Estimated by a model fitted to DFT

1. zinc-blende gallium monoarsenide, substitutional indium on the gallium site adjacent to substitutional potassium on the gallium site (In_Ga–K_Ga): estimated DFT-HSE06 (remark: shallow levels aren't counted) transition level above valence band (-1/-2) 0.59 eV
2. carbon (Fd3̄m, #227), substitutional silicon adjacent to substitutional zinc (Si_C–Zn_C): estimated DFT-HSE06 (remark: shallow levels aren't counted) transition level above valence band (0/-1) 3.78 eV
3. sinoite (disilicon dinitride oxide), substitutional fluorine on the nitrogen site adjacent to substitutional tellurium on the nitrogen site (F_N–Te_N): estimated DFT-HSE06 (remark: shallow levels aren't counted) transition level above valence band (-1/-3) 6.13 eV
4. alpha-aluminum(III) oxide (R3̄c, #167), substitutional manganese on the aluminum site adjacent to a native oxygen interstitial (Mn_Al–Oᵢ): ML-DFT-HSE06 (remark: shallow levels aren't counted) transition level above valence band (-3/-4) 7.91 eV
5. wurtzite AlN (P63mc), Ca on Al's site next to interstitial O: ML-estimated DFT-HSE06 (remark: shallow levels aren't counted) transition level above valence band (+2/+1) 0.04 eV
6. bixbyite diindium trioxide, substitutional calcium on the indium site adjacent to substitutional germanium on the indium site (Ca_In–Ge_In): estimated DFT-HSE06 (remark: shallow levels aren't counted) transition level above valence band (+1/0) 0.47 eV
7. zinc-blende indium monophosphide, substitutional manganese on the indium site adjacent to substitutional silicon on the indium site (Mn_In–Si_In): ML-DFT-HSE06 (remark: shallow levels aren't counted) transition level above valence band (+1/0) 0.23 eV
8. cubic yttrium sesquioxide, substitutional niobium on the yttrium site adjacent to substitutional tellurium on the oxygen site (Nb_Y–Te_O): ML-DFT-HSE06 (remark: shallow levels aren't counted) transition level above valence band (+1/0) 4.02 eV
9. β-gallium sesquioxide, substitutional lanthanum on the gallium site adjacent to substitutional zinc on the gallium site (La_Ga–Zn_Ga): estimated DFT-HSE06 (remark: shallow levels aren't counted) transition level above valence band (+1/0) 0.69 eV
10. 4H-carborundum (P6₃mc, #186), substitutional gallium on the silicon site adjacent to substitutional nitrogen on the silicon site (Ga_Si–N_Si): ML-predicted DFT-HSE06 (remark: shallow levels aren't counted) transition level above valence band (-1/-2) 2.99 eV
11. zinc-blende ZnSe (F4̄3m, #216), substitutional silver on the zinc site adjacent to substitutional scandium on the zinc site (Ag_Zn–Sc_Zn): surrogate DFT-HSE06 (remark: shallow levels aren't counted) transition level above valence band (+1/0) 0.13 eV
12. zincite (zinc monoxide), substitutional copper on the zinc site adjacent to substitutional lanthanum on the zinc site (Cu_Zn–La_Zn): ML-predicted DFT-HSE06 (remark: shallow levels aren't counted) transition level above valence band (+1/0) 2.23 eV
13. anatase titanium(IV) oxide, substitutional nitrogen on the oxygen site adjacent to substitutional tin on the titanium site (N_O–Sn_Ti): surrogate DFT-HSE06 (remark: shallow levels aren't counted) transition level above valence band (+5/-1) 2.13 eV
14. CuAu-I ordered GaInAs₂, substitutional tungsten on the gallium site adjacent to an interstitial potassium atom (W_Ga–Kᵢ), alloy with ordered site occupancy: ML-estimated DFT-HSE06 (remark: shallow levels aren't counted) transition level above valence band (+2/0) 0.59 eV
15. hexagonal boron nitride, substitutional silver on the boron site adjacent to substitutional silicon on the boron site (Ag_B–Si_B): ML-predicted DFT-HSE06 (remark: shallow levels aren't counted) transition level above valence band (0/-1) 2.12 eV
16. A-type lanthanum sesquioxide, substitutional molybdenum on the lanthanum site adjacent to a native oxygen interstitial (Mo_La–Oᵢ): ML-DFT-HSE06 (remark: shallow levels aren't counted) transition level above valence band (-4/-5) 5.23 eV